Estimates, from a fitted model

Moreover, BiTi2HO6 has an ML-estimated bulk modulus B of 101 GPa.